Bear in mind that Er2GeO5 has an ML-estimated Poisson's ratio of 0.26.